Values estimated by a neural network for real and hypothetical materials.

## orthorhombic NH6CuSe2O6Cl [Pnma, orthorhombic]
ML-r2SCAN+U results
highest spin moment in any atom-centred sphere: 0.7 μ_B

## ZrCo6Ge4 [R-3m]
ML-r2SCAN results
highest spin moment in any atom-centred sphere: 1.1 μ_B

## Co2ZrIn [P4/mmm]
ML-r2SCAN results
highest spin moment in any atom-centred sphere: 1.4 μ_B

## tetragonal Ni6NbHf [P4/mmm, tetragonal]
ML-r2SCAN results
highest spin moment in any atom-centred sphere: 0.2 μ_B

## Sr2Fe2Cu2GaAl [P-4m2]
ML-r2SCAN results
highest spin moment in any atom-centred sphere: 2.6 μ_B

## triclinic WCuBa2O6 [P-1, triclinic]
ML-r2SCAN results
highest spin moment in any atom-centred sphere: 0.7 μ_B

## monoclinic Al3MoTi6 [P21/m, monoclinic]
ML-r2SCAN results
highest spin moment in any atom-centred sphere: 0.8 μ_B

## Sc2NbV2SbAs2 [P3m1]
ML-r2SCAN results
highest spin moment in any atom-centred sphere: 1.6 μ_B

## HfMn4Be [F-43m]
ML-r2SCAN results
highest spin moment in any atom-centred sphere: 2.9 μ_B

## cubic Cr4AlGaS8 [F-43m, cubic]
ML-r2SCAN results
highest spin moment in any atom-centred sphere: 3.0 μ_B

## tetragonal FeInSb2 [I4/m, tetragonal]
ML-r2SCAN results
highest spin moment in any atom-centred sphere: 2.8 μ_B

## monoclinic CaFe3Ge2O9H [C2, monoclinic]
ML-r2SCAN+U results
highest spin moment in any atom-centred sphere: 3.9 μ_B

## hexagonal Bi3Mn3Pt [P63/m, hexagonal]
ML-r2SCAN results
highest spin moment in any atom-centred sphere: 4.0 μ_B

## tetragonal AlFe6Sb [P4/mmm, tetragonal]
ML-r2SCAN results
highest spin moment in any atom-centred sphere: 2.8 μ_B

## orthorhombic RuNbTiTa3 [C222, orthorhombic]
ML-r2SCAN results
highest spin moment in any atom-centred sphere: 0.5 μ_B

## monoclinic ZrCoSnS3 [P21/m, monoclinic]
ML-r2SCAN results
highest spin moment in any atom-centred sphere: 1.5 μ_B

## orthorhombic Zn2CoLa5 [Ibam, orthorhombic]
ML-r2SCAN results
highest spin moment in any atom-centred sphere: 0.8 μ_B

## cubic Cu3Mn [Pm-3m, cubic]
ML-r2SCAN results
highest spin moment in any atom-centred sphere: 3.9 μ_B

## cubic RuCoNb6 [Pm-3, cubic]
ML-r2SCAN results
highest spin moment in any atom-centred sphere: 1.5 μ_B

## VCrIr [P4/nmm]
ML-r2SCAN results
highest spin moment in any atom-centred sphere: 2.1 μ_B

## Ti7Cr7In3Fe7Sn [P3m1]
ML-r2SCAN results
highest spin moment in any atom-centred sphere: 2.8 μ_B

## monoclinic MnC10F8N6S2 [C2/m, monoclinic]
ML-r2SCAN+rVV10 results
highest spin moment in any atom-centred sphere: 4.0 μ_B

## cubic InIrCoHf [F-43m, cubic]
ML-r2SCAN results
highest spin moment in any atom-centred sphere: 1.6 μ_B

## FeIn2OsO8 [Cmmm]
ML-r2SCAN+U results
highest spin moment in any atom-centred sphere: 3.8 μ_B